Machine-learning estimates, not calculations

[ML-r2SCAN] SiC, C-site O with an adjacent C vacancy carrying total charge 0, 3C: migration energy = 4.22 eV
[ML-HSE06] polar orthorhombic HfO2, single P atom replacing Hf as a nearest neighbour of Sc on the Hf sublattice (remark: shallow levels aren't counted): transition level above valence band (-2/-4) = 5.23 eV
[estimated HSE06] wurtzite GaN, one As atom in place of a host N atom paired with P at a site normally held by Ga at nearest-neighbour distance: energy released by the reaction As_N(0) + P_Ga(+2) → As_N–P_Ga(+2) = 0.47 eV